crystal	symmetry	functional	result
InYTeO<sub>6</sub>	P-31c	ML-HSE06 hybrid DFT	electronic permittivity 3.6
Sr<sub>2</sub>GeO<sub>4</sub>	P2<sub>1</sub>/c	ML-r2SCAN meta-GGA	electronic permittivity by r2SCAN 3.2
Gd2ZrO5	Pnma	ML-DFT (PBEsol)	electronic permittivity 4.9
W2MoTe6	P3m1	ML-r2SCAN meta-GGA	electronic permittivity by r2SCAN 14